| Compound | Space group | Case | Method | Remark | (+1/0) level relative to the valence band maximum [eV] |
|---|---|---|---|---|---|
| LiBa2ReN4 | P21/m | Tb on Ba's site | ML-r²SCAN with HSE06 band edges | further charges may be stable; 4f levels left out | 2.8 |
| BeGeN2 | Pna2_1 | O_N center | ML-r²SCAN with HSE06 band edges | further charges may be stable | 3.7 |
| TlPt2Se3 | P-3m1 | La on Se's site | ML-HSE06 hybrid DFT | further charges may be stable | 0.5 |
| boron nitride | P6_3/mmc | O_N center | ML-PBE0 | further charges may be stable | 5.1 |
| Nd2CuAlO6 | P21/c | Pr on Al's site | ML-PBE0 | further charges may be stable; 4f levels left out | 0.5 |
| Nb2PS10 | P2_12_12 | Br_S center | ML-r²SCAN+rVV10 with HSE06 band edges | further charges may be stable | 0.6 |
| magnesium indium selenide | I-4 | Se_Mg center | ML-r²SCAN+rVV10 with HSE06 band edges | further charges may be stable | 0.7 |
| CuInSeS | Cc | In_Cu center | ML-r²SCAN with HSE06 band edges | further charges may be stable | 1.0 |
| SrTeON2 | P1 | H_i center | ML-HSE06 hybrid DFT | further charges may be stable | 1.9 |
| RbLiC2 (rubidium lithium carbide) | P4/nmm | V_C center | ML-DD-RSH-CAM | further charges may be stable | 3.3 |
| lanthanum fluoroselenide | P6_3/mmc | Br_Se center | ML-HSE06 hybrid DFT | further charges may be stable | 2.6 |
| Sc3WN5 (scandium tungsten nitride) | P2_1/m | N_i center | ML-PBE0 | further charges may be stable | 1.1 |
| germanium(IV) selenide | I4_1/a | Ge_Se center | ML-HSE06 hybrid DFT | further charges may be stable | 0.8 |
| Sr5Ga6O14 (strontium gallium oxide) | P2_1/c | Fe_Sr center | ML-HSE06 hybrid DFT | further charges may be stable | 2.1 |
| Sr6N3HBr2 | P-3m1 | V_N center | ML-DD-RSH-CAM | further charges may be stable | 3.3 |
| Cu2Ga2Se3S | C2 | Fe on Ga's site | ML-HSE06 hybrid DFT | further charges may be stable | 0.0 |
| Au3VSe4 (gold vanadium selenide) | P-43m | Vac_Se center | ML-HSE06 hybrid DFT | further charges may be stable | 0.0 |
| high-temperature La2WO6 | - | F_O center | ML-HSE06 hybrid DFT | further charges may be stable | 3.6 |
| copper indium disulfide | I-42d | Sn_In center | ML-r²SCAN with HSE06 band edges | further charges may be stable | 1.1 |
| ErBi2O4Cl | P4/mmm | Bi_Er center | ML-r²SCAN with HSE06 band edges | further charges may be stable; 4f levels left out | 0.7 |
| IGZO | R3m | Sn_In center | ML-HSE06 hybrid DFT | further charges may be stable | 3.0 |
| Ba3Sr3Sb2N2 | P6_3/mmc | Pr_Sr center | ML-HSE06 hybrid DFT | further charges may be stable; 4f levels left out | 1.3 |
| Er3Al4Cu3Te6S6 | Pnma | Er on Cu's site | ML-DD-RSH-CAM | further charges may be stable; 4f levels left out | 1.9 |
| AgScSe2 | P-3m1 | interstitial Se | ML-HSE06 hybrid DFT | further charges may be stable | 0.0 |